- CoNbO4 (I41md): ML-r²SCAN modulus of elasticity 278 GPa
- C12H9Cl2Ge5OZn2 (C2/c): ML-r²SCAN+rVV10 modulus of elasticity 26.9 GPa
- monoclinic Ni<sub>3</sub>RhPt<sub>2</sub> (C2/m): ML-r²SCAN modulus of elasticity 268 GPa
- tetragonal Ba<sub>8</sub>RhAu<sub>2</sub>Sn (I4cm): ML-r²SCAN modulus of elasticity 21.2 GPa
- monoclinic Ga<sub>2</sub>In<sub>2</sub>Sb<sub>3</sub> (C2/m): ML-r²SCAN+rVV10 modulus of elasticity 49.7 GPa
- MgRh (C2/m): ML-GGA-PBEsol modulus of elasticity 143 GPa
- hexagonal FeGaB (P-6m2): ML-r²SCAN modulus of elasticity 216 GPa
- tetragonal Sr<sub>4</sub>LaP<sub>6</sub>Ir<sub>7</sub>Pt<sub>6</sub> (P4/nmm): ML-r²SCAN modulus of elasticity 173 GPa
- tetragonal Nb<sub>6</sub>O (P4<sub>2</sub>/mnm): ML-GGA-PBEsol modulus of elasticity 176 GPa
- tetragonal LaCo<sub>2</sub>Te<sub>2</sub> (I4/mmm): ML-GGA-PBEsol modulus of elasticity 89 GPa
- cubic Ca<sub>4</sub>La<sub>4</sub>SbPS<sub>6</sub> (Pm-3m): ML-r²SCAN modulus of elasticity 106 GPa
- orthorhombic CeTi<sub>2</sub>O<sub>6</sub> (Pbcn): ML-r²SCAN modulus of elasticity 181 GPa
- monoclinic La<sub>2</sub>Sc<sub>3</sub>Pt<sub>2</sub>Si (Cm): ML-r²SCAN modulus of elasticity 75 GPa
- orthorhombic SnSeS (P222<sub>1</sub>): ML-r²SCAN+rVV10 modulus of elasticity 31.7 GPa
- rhombohedral LaBiO<sub>3</sub> (R-3): ML-r²SCAN modulus of elasticity 63 GPa
- hexagonal CaBr<sub>2</sub> (P6<sub>3</sub>mc): ML-r²SCAN+rVV10 modulus of elasticity 20.1 GPa
- Hf8Zr2Ti7ZnW (R3m): ML-r²SCAN modulus of elasticity 120 GPa
- InSr2S2Se (P3): ML-r²SCAN modulus of elasticity 57 GPa
- tetragonal Rb<sub>3</sub>Hg<sub>2</sub>Br<sub>2</sub>F<sub>5</sub> (I4/mmm): ML-r²SCAN modulus of elasticity 27.4 GPa
- Hf9Ga11Ni2Ru6 (I-4): ML-r²SCAN modulus of elasticity 199 GPa
- Hf3O4 (Pbam): ML-r²SCAN modulus of elasticity 303 GPa
- NaVMoO6 (C2/m): ML-r²SCAN+rVV10 modulus of elasticity 73 GPa
- cubic Nd<sub>6</sub>Mg<sub>23</sub>Si (Fm-3m): ML-r²SCAN modulus of elasticity 62 GPa
- orthorhombic AlTaC<sub>2</sub> (Pnma): ML-r²SCAN modulus of elasticity 333 GPa